Estimated by a model fitted to DFT

Fm-3m TaN(100) on P42/mnm FeGa3(001) | ML-estimated r2SCAN+rVV10 (remark: this method failed a lab check: work of separation) | work of separation per unit area 2.26 J/m^2
Fd-3m ZrMo2(111) on a P63/mmc Nb4AlC3(0001) substrate | ML-estimated r2SCAN+rVV10 | work of separation per unit area 5.6 J/m^2
P6/mmm FeSn(20-21) on a Pbca HfO2(010) substrate | ML-estimated r2SCAN+rVV10 (remark: this method failed a lab check: work of separation) | work of separation per unit area 0.98 J/m^2
P63mc ZnS(0001)B on P-3m1 Ge2Sb2Te5(0001) | ML-estimated r2SCAN+rVV10 | work of separation per unit area 0.26 J/m^2
P6/mmm TiB2(10-12) on a F-43m YNiSb(110) substrate | ML-estimated r2SCAN+rVV10 (remark: this method failed a lab check: work of separation) | work of separation per unit area 3.08 J/m^2
Fm-3m YH2(111) on an I-42m Cu2ZnGeS4(110) substrate | ML-estimated r2SCAN+rVV10 (remark: this method failed a lab check: work of separation) | work of separation per unit area 1.21 J/m^2
Pnnm Pd2B(010) on a P42/mnm SnO2(110) substrate | ML-estimated r2SCAN+rVV10 (remark: this method failed a lab check: work of separation) | work of separation per unit area 1.66 J/m^2
interface between Os(0001) and MoSi2(001) | ML-estimated r2SCAN+rVV10 (remark: this method has passed no lab check, and failed one on pairs that react) | interface separation energy 4.74 J/m^2
Fm-3m Ir(111) on a Pn-3m SiC2N4(100) substrate | ML-estimated r2SCAN+rVV10 (remark: this method failed a lab check: work of separation) | work of separation per unit area 1.11 J/m^2
F-43m CdTe(111)A on Immm CsS(010) | ML-estimated r2SCAN+rVV10 | work of separation per unit area 0.36 J/m^2
P-3m1 PtSe2(0001) on a Fm-3m Au(110) substrate | ML-estimated r2SCAN+rVV10 | work of separation per unit area 1.05 J/m^2
Fm-3m RbH(100) on a C2/m In2Ge2O7(010) substrate | ML-estimated r2SCAN+rVV10 | work of separation per unit area 1.47 J/m^2
P4/mmm TiAl(101) on Pnnm OsAs2(010) | ML-estimated r2SCAN+rVV10 (remark: this method failed a lab check: work of separation) | work of separation per unit area 2.88 J/m^2
Fd-3m ZrMo2(100) on a Fm-3m Pt(100) substrate | ML-estimated r2SCAN+rVV10 | work of separation per unit area 5.85 J/m^2
Pm-3m ScAl3(110) on a P4/mmm TiAl(101) substrate | ML-estimated r2SCAN+rVV10 | work of separation per unit area 2.57 J/m^2
P63/mmc Ru2B3(10-10) on an I-42d CdSnP2(101) substrate | ML-estimated r2SCAN+rVV10 (remark: this method failed a lab check: work of separation) | work of separation per unit area 2.05 J/m^2
P4/mmm CoPt(101) on a R-3m RbSmS2(0001) substrate | ML-estimated r2SCAN+rVV10 (remark: this method failed a lab check: work of separation) | work of separation per unit area 0.41 J/m^2
Ibam SiSe2(010) on a Fd-3m MgRh2O4(100) substrate | ML-estimated r2SCAN+rVV10 | work of separation per unit area 1.84 J/m^2
Fm-3m Al(111) on P-3m1 Pd3P2S8(0001) | ML-estimated r2SCAN+rVV10 (remark: this method failed a lab check: work of separation) | work of separation per unit area 0.38 J/m^2
Fm-3m PtIn2(111) on a Pm-3n V3Sb(111) substrate | ML-estimated r2SCAN+rVV10 | work of separation per unit area 2.53 J/m^2
Pm-3m TiIr3(110) on a Pnma Ru2Si(010) substrate | ML-estimated r2SCAN+rVV10 | work of separation per unit area 4.95 J/m^2
I4/mcm Pt3Ge(112) on a F-43m AlAs(110) substrate | ML-estimated r2SCAN+rVV10 (remark: this method failed a lab check: work of separation) | work of separation per unit area 1.98 J/m^2
Fm-3m ZrC(100) on an I4/m Nb21S8(100) substrate | ML-estimated r2SCAN+rVV10 | work of separation per unit area 2.92 J/m^2
I4/mmm WSi2(001) on a Pbcn AlTaO4(010) substrate | ML-estimated r2SCAN+rVV10 (remark: this method failed a lab check: work of separation) | work of separation per unit area 1.87 J/m^2